A fitted model's guesses for materials that may not exist.

Task: estimate the ML-HSE result for TiNi5Si (space group P4/mmm).
Answer: predicted E_gap 0.00 eV